AlSb/In0.0625Al0.75Ga0.1875As0.125Sb0.875 on a (001) InAs substrate by ML-HSE06 with spin–orbit coupling (remark: this method failed a lab check) → barrier height for electrons going from AlSb to In0.0625Al0.75Ga0.1875As0.125Sb0.875 0.03 eV
InAs/In0.3125Al0.6875Sb on a (001) InP substrate by ML-HSE06 with spin–orbit coupling (remark: this method failed a lab check) → barrier height for electrons going from InAs to In0.3125Al0.6875Sb 1.03 eV
AlAs0.5625P0.4375/GaAs on a (001) GaP substrate by ML-HSE06 with spin–orbit coupling (remark: this method failed a lab check) → barrier height for electrons going from AlAs0.5625P0.4375 to GaAs 0.48 eV
Zn0.25Mg0.75S/Si0.375Ge0.625 on a (110) Ge substrate by ML-HSE06 with spin–orbit coupling (remark: this method failed a lab check) → barrier height for electrons going from Zn0.25Mg0.75S to Si0.375Ge0.625 -0.33 eV
AlAs0.625P0.375/Si0.125Ge0.875 on a (001) InP substrate by ML-HSE06 with spin–orbit coupling (remark: this method failed a lab check) → barrier height for electrons going from AlAs0.625P0.375 to Si0.125Ge0.875 -0.11 eV
In0.0625Ga0.9375Sb/In0.1875Al0.8125Sb on a (110) InP substrate by ML-HSE06 with spin–orbit coupling (remark: this method failed a lab check) → barrier height for electrons going from In0.0625Ga0.9375Sb to In0.1875Al0.8125Sb 0.00 eV
Zn0.5625Cd0.4375Se/In0.625Ga0.375P on a (001) GaAs0.875Sb0.125 substrate by ML-HSE06 with spin–orbit coupling (remark: this method failed a lab check) → barrier height for electrons going from Zn0.5625Cd0.4375Se to In0.625Ga0.375P 0.24 eV
AlAs0.3125P0.6875/Al0.9375Ga0.0625As on a (001) GaAs0.75P0.25 substrate by ML-HSE06 with spin–orbit coupling (remark: this method failed a lab check) → barrier height for electrons going from AlAs0.3125P0.6875 to Al0.9375Ga0.0625As 0.28 eV
In0.8125Al0.1875P/In0.125Al0.875Sb on a (001) InAs0.0625P0.9375 substrate by ML-HSE06 with spin–orbit coupling (remark: this method failed a lab check) → barrier height for electrons going from In0.8125Al0.1875P to In0.125Al0.875Sb 0.34 eV
InAs/ZnSe0.5Te0.5 on a (110) InP substrate by ML-HSE06 with spin–orbit coupling (remark: this method failed a lab check) → barrier height for electrons going from InAs to ZnSe0.5Te0.5 0.96 eV
Al0.375Ga0.625As0.375P0.625/GaAs on a (001) GaAs substrate by ML-HSE06 with spin–orbit coupling (remark: this method failed a lab check) → barrier height for electrons going from Al0.375Ga0.625As0.375P0.625 to GaAs -0.11 eV
Ge/Zn0.9375Cd0.0625S0.125Se0.875 on AlAs(110) by ML-HSE06 with spin–orbit coupling (remark: this method failed a lab check) → barrier height for electrons going from Ge to Zn0.9375Cd0.0625S0.125Se0.875 0.01 eV
Si0.8125Ge0.1875/Si0.5Ge0.5 on a (110) Si0.5Ge0.5 substrate by ML-HSE06 with spin–orbit coupling (remark: this method failed a lab check) → barrier height for electrons going from Si0.8125Ge0.1875 to Si0.5Ge0.5 0.19 eV
AlAs0.375Sb0.625/Al0.8125Ga0.1875As0.25Sb0.75 on a (001) GaSb substrate by ML-HSE06 with spin–orbit coupling (remark: this method failed a lab check) → barrier height for electrons going from AlAs0.375Sb0.625 to Al0.8125Ga0.1875As0.25Sb0.75 0.13 eV
Hg0.0625Cd0.9375S0.3125Se0.5Te0.1875/In0.5Al0.5As0.5625Sb0.4375 on a (001) GaSb substrate by ML-HSE06 with spin–orbit coupling (remark: this method failed a lab check) → barrier height for electrons going from Hg0.0625Cd0.9375S0.3125Se0.5Te0.1875 to In0.5Al0.5As0.5625Sb0.4375 0.60 eV
In0.75Al0.25As0.625P0.375/AlAs on a (001) GaAs substrate by ML-HSE06 with spin–orbit coupling (remark: this method failed a lab check) → barrier height for electrons going from In0.75Al0.25As0.625P0.375 to AlAs 0.21 eV
In0.5Ga0.5Sb/AlAs0.25Sb0.75 on a (001) GaP substrate by ML-HSE06 with spin–orbit coupling (remark: this method failed a lab check) → barrier height for electrons going from In0.5Ga0.5Sb to AlAs0.25Sb0.75 0.02 eV
In0.1875Ga0.8125Sb/Zn0.5Mg0.5Se0.625Te0.375 on a (001) GaSb substrate by ML-HSE06 with spin–orbit coupling (remark: this method failed a lab check) → barrier height for electrons going from In0.1875Ga0.8125Sb to Zn0.5Mg0.5Se0.625Te0.375 0.34 eV
Zn0.6875Cd0.3125Te/Zn0.5625Cd0.1875Mg0.25S0.625Se0.375 on a (001) Si0.75Ge0.25 substrate by ML-HSE06 with spin–orbit coupling (remark: this method failed a lab check) → barrier height for electrons going from Zn0.6875Cd0.3125Te to Zn0.5625Cd0.1875Mg0.25S0.625Se0.375 -0.26 eV
Si0.34375Ge0.65625/Si0.6875Ge0.28125Sn0.03125 on a (001) Si0.5Ge0.5 substrate by ML-HSE06 with spin–orbit coupling (remark: this method failed a lab check) → barrier height for electrons going from Si0.34375Ge0.65625 to Si0.6875Ge0.28125Sn0.03125 -0.24 eV
InAs0.0625P0.9375/In0.8125Al0.1875As0.75P0.25 on InP(001) by ML-HSE06 with spin–orbit coupling (remark: this method failed a lab check) → barrier height for electrons going from InAs0.0625P0.9375 to In0.8125Al0.1875As0.75P0.25 -0.06 eV
Si0.6875Ge0.25Sn0.0625/Si0.5Ge0.5 on a (001) Si0.75Ge0.25 substrate by ML-HSE06 with spin–orbit coupling (remark: this method failed a lab check) → barrier height for electrons going from Si0.6875Ge0.25Sn0.0625 to Si0.5Ge0.5 0.11 eV
GaAs0.6875P0.3125/Sn on a (001) Si substrate by ML-HSE06 with spin–orbit coupling (remark: this method failed a lab check) → barrier height for electrons going from GaAs0.6875P0.3125 to Sn -0.30 eV
In0.125Ga0.875As0.25Sb0.75/AlAs0.5625Sb0.4375 on GaSb(001) by ML-HSE06 with spin–orbit coupling (remark: this method failed a lab check) → barrier height for electrons going from In0.125Ga0.875As0.25Sb0.75 to AlAs0.5625Sb0.4375 0.42 eV